Ti4Ru4S3O9 (space group R-3m) by ML-r2SCAN+U => vibrational free energy at 1000 K -217 meV per atom